| Formula | Symmetry | Case | Functional | Remark | Result |
|---|---|---|---|---|---|
| W4NiGa | Cmmm | - | ML-r2SCAN | - | energy of formation 0.04 eV per atom |
| ZrNi3 (0001)/ZnGeO3 (0001) | - | - | ML-r2SCAN+rVV10 with HSE06 band edges | this method failed a lab check | electron barrier 0.32 eV |
| Mn7ZnN2 | P4/mmm | - | ML-r2SCAN | - | estimated band gap 0.00 eV |
| VNi2Ga on ZnO(10-10) | - | - | ML-r2SCAN with HSE06 band edges | this method failed a lab check | electron barrier -0.18 eV |
| Sc2OsGa | P4/mmm | - | ML-r2SCAN | - | energy of formation -0.64 eV per atom |
| LaOS (111)/YNiSb (110) | - | - | ML-r2SCAN+rVV10 with HSE06 band edges | - | valence offset (film less substrate) -1.20 eV |
| 4H-SiC–a-Hf0.7Ga0.3Se1.85 interface | - | - | ML-r2SCAN with hybrid band edges | a learned potential made the glass; this method failed a lab check | electron barrier 0.38 eV |
| B2S3 | P21/c | - | ML-HSE06+D3 | - | estimated band gap 3.33 eV |
| CsPd3O6 | C2/m | - | ML-r2SCAN | - | bulk modulus 52 GPa |
| Fe5Co9AlSi5 | Imm2 | - | ML-r2SCAN | - | estimated band gap 0.00 eV |
| TiNbPO6 | I41md | - | ML-r2SCAN+U | - | shear modulus 82 GPa |
| Ir(001) on Mo2C(110) (ζ-Fe2N structure) | - | - | ML-r2SCAN+rVV10 | this method failed a lab check | work of separation 5.22 J/m² |
| In2Bi2Sb2Te9 | Ama2 | - | ML-r2SCAN and r2SCAN+rVV10 | - | electronic permittivity 20.7 |
| potassium hexachlorohafnate(IV) | R-3 | - | ML-HSE06+D3 | - | energy of formation -2.22 eV per atom |
| monocalcium gallate | Pnma | yttrium-for-calcium substitution | an ML model of the study of a defect (r2SCAN, against HSE06's band edges) | further charges may be stable | defect's formation energy in mid-gap, under the growth that favours it -0.66 eV |
| YGa3Co7Ru | P6/mmm | - | ML-r2SCAN | - | shear modulus 60 GPa |
| GaSb0.125As0.875/Ga0.1875In0.8125P heterojunction, strained to GaAs (110) | - | - | ML-HSE06 + SOC | this method failed a lab check | electron barrier from the first layer into the second -0.01 eV |
| Pt9Cu3B5 | P-62m | (11-20) surface | ML-r2SCAN | - | adsorption energy of CO by r2SCAN -1.64 eV |
| (103) Pt3GeO8 surface | I-42m | - | ML-r2SCAN | - | surface energy 1.53 J/m² |
| a-HfO2–Pd3V interface | - | - | ML-r2SCAN | a learned potential made the glass | unrelaxed work of separation 1.66 J/m² |
| (11-21) NbRhZn surface | P-62m | - | ML-r2SCAN | - | surface energy 1.94 J/m² |
| Ca2MnAs2 | Cmc21 | - | ML-r2SCAN | - | bulk modulus 50.2 GPa |
| Al0.625In0.375As/Al0.6875Ga0.3125As0.6875Sb0.3125 heterojunction, strained to GaAs (001) | - | - | ML-HSE06 + SOC | this method failed a lab check | hole barrier from the first layer into the second -0.39 eV |
| ThZnAsN | Pmmn | - | ML-r2SCAN | - | estimated band gap 0.70 eV |
| film of TiN (001) on Si-terminated caesium chloride-structured RuSi (111) | - | - | ML-r2SCAN+rVV10 | this method failed a lab check | work of separation 1.92 J/m² |
| K2Na2P2S6 | C2/m | neutral sulfur-site vacancy, S-rich | ML-r2SCAN | - | defect formation energy 1.29 eV |
| V2B | Fddd | - | ML-r2SCAN | - | bulk modulus 255 GPa |
| Si (001) with a Hf2Au overlayer, with Ba segregation | - | - | ML-r2SCAN | - | interface energy 0.49 J/m² |
| Gd7Ti5O20 | P1 | - | ML-r2SCAN+rVV10 | - | bulk modulus 158 GPa |
| melt-quenched amorphous Ge4Si7Sb6Te83 (at.%) | - | - | ML-r2SCAN+rVV10 | a learned potential made the glass | Young's modulus 18.9 GPa |
| film of CuAu (101) on BaO-terminated cubic perovskite-structured BaTiO3 (001) | - | - | ML-r2SCAN+rVV10 with HSE06 band edges | - | electron barrier 2.41 eV |
| melt-quenched amorphous CaO–ZnO (96 mol% CaO, 4 mol% ZnO) | - | - | ML-r2SCAN | a learned potential made the glass | static dielectric constant 13.7 |